1. magnesium nickel phosphide (MgNi4P2) (P42/mnm, No. 136), Va_Mg⁰, Mg-rich conditions: ML-r2SCAN formation energy 2.06 eV
2. Ba8RhPt5 (I-4), neutral Rh vacancy, Rh-rich: ML-r2SCAN formation energy 0.05 eV
3. lithium scandium zirconium nitride (Li2ScZrN3) (P2/m, No. 10), Va_N⁰, N-rich conditions: ML-r2SCAN formation energy 3.90 eV
4. gallium tantalum oxide (GaTaO2) (Pmma, No. 51), Va_O⁰, O-rich conditions: ML-r2SCAN formation energy 5.15 eV